Rough figures, taken from calculations and perturbed at random

{"compound": "monoclinic HfO2", "system": "(Si_Hf–Cu_i) defect complex", "method": "approximate hybrid DFT (HSE06)", "remark": "some electrons of Si_Hf(-2) may be the host's own", "pairing energy (energy cost of separating the pair) for Fermi level at the conduction band minimum [eV]": 0.14}